Compound	Symmetry	System	Theory	Remark	Result
C3Sb5As	P-3	(10-10) surface	ML-RPBE	-	C adsorption energy (RPBE) 3.98 eV
a-As-Te-Ge-Sb (36 at.% Te, 16 at.% Ge and 9 at.% Sb, balance As)	-	-	ML-r2SCAN with HSE06's shift	a learned potential made the glass; this method failed a lab check	predicted Tauc band gap 0.61 eV
lead selenide (100) [Fm-3m]/strontium pyroniobate (010) [Cmc21] heterojunction	-	-	ML-r2SCAN+rVV10 with HSE06 band edges	-	valence band discontinuity ΔEv (positive if higher in the film) 3.26 eV
TiMn6Ga2Sn4	P6/mmm	(10-12) surface	ML-r2SCAN meta-GGA	-	WF 4.20 eV